Machine-learning estimates, not calculations

ML-estimated r²SCAN+rVV10 run on Imm2 Cu2GeTe3(010) on I-4 ZnIn2Te4(100) (remark: this method failed a lab check: work of separation) finished: interface separation energy = 0.25 J m⁻²
ML-estimated r²SCAN+rVV10 run on γ′-Cu3Al (021) grown on tetragonal Sn (110) finished: interface separation energy = 1.84 J m⁻²
ML-estimated r²SCAN+rVV10 run on C2/m Nb2Se(001) on P63/mmc Nb4AlC3(0001) finished: interface separation energy = 2.61 J m⁻²
ML-estimated r²SCAN+rVV10 run on orthorhombic RuB2 (110) grown on tetragonal TiH2 (101) finished: interface separation energy = 3.15 J m⁻²
ML-estimated r²SCAN+rVV10 run on orthorhombic CuTe (001) grown on rhombohedral NiS (11-20) finished: interface separation energy = 0.41 J m⁻²
ML-estimated r²SCAN+rVV10 run on cubic ScB12 (110) grown on cuprite Cu2O (110) (remark: this method failed a lab check: work of separation) finished: interface separation energy = 2.57 J m⁻²
ML-estimated r²SCAN+rVV10 run on monoclinic CoGe (001) grown on monoclinic SrGa4O7 (100) (remark: this method failed a lab check: work of separation) finished: interface separation energy = 1.83 J m⁻²
ML-estimated r²SCAN+rVV10 run on monoclinic NbSb2 (20-1) grown on C15 ZrW2 (100) finished: interface separation energy = 3.19 J m⁻²